ML estimates (not first-principles results):

Within ML-r²SCAN, PtRh2B2C (I4/mmm) is found to have a phonon-limited resistivity at 300 K of 9.8 μΩ cm.

Within ML-r²SCAN, YMgSc2Se4 (P2/m) is found to have a formation energy of -1.75 eV per atom.

Within ML-r2SCAN+rVV10, MoHg8As7P8 (Pnnm) is found to have a shear modulus of 13.1 GPa.

a-La0.46Hf0.33Zr0.21OxNy (N/(N+O) = 0.12) was studied in ML-r²SCAN (remark: a learned potential made the glass), where its static dielectric constant equals 23.8.

a-Al0.66Y0.24P0.1O1.6 was studied in ML-r²SCAN (remark: a learned potential made the glass), where its static dielectric constant equals 10.0.

Within ML-r2SCAN+rVV10, a-Ge16S29Se55 (remark: a learned potential made the glass) is found to have a density of 3.57 g/cm³.

The (102) surface of SnS3 (P-421m) (from the bulk band edges) was studied in ML-r²SCAN, where its ionization energy equals 5.78 eV.

the GaAs0.1875P0.8125–ZnSe0.6875Te0.3125 heterointerface, coherently strained to (001)-oriented GaAs was studied in ML-HSE06 with spin–orbit coupling (remark: this method failed a lab check), where its electron barrier from the first layer into the second equals 0.08 eV.

The (11-22) surface of strontium digermanide (P6/mmm) was studied in ML-r2SCAN+rVV10, where its work function equals 3.55 eV.

Within ML-r²SCAN, MgOs2Zn5 (Amm2) is found to have a shear modulus of 57 GPa.

The (010) surface of Tl3Pm2ErTe6 (C2/m) was studied in ML-r2SCAN+rVV10, where its surface energy equals 0.51 J/m².

amorphous Al41Mo34Hf25 oxide was studied in ML-r2SCAN+rVV10 (remark: a learned potential made the glass), where its Young's modulus equals 95 GPa.

single-layer WS2 covered by amorphous Ti0.7Si0.3O2 was studied in ML-r2SCAN with hybrid band edges (remark: a learned potential made the glass; this method failed a lab check), where its electron barrier equals 0.44 eV.

SnWO4(010) deposited on Na3As(10-10), lattice match 2 was studied in ML-r2SCAN+rVV10 with HSE06 band edges, where its valence offset (film less substrate) equals -1.17 eV.

Within ML-r²SCAN, the indium–nickel anti-site defect pair in Ni2PdIn (Fm-3m) (charge: 0) is found to have an energy to exchange two nearby atoms of 0.72 eV.

HgGaSbSe (R3m) was studied in ML-r2SCAN+rVV10, quasi-harmonic to first order, where its mean linear thermal expansion at 300 K by r2SCAN equals 5.6 10⁻⁶/K.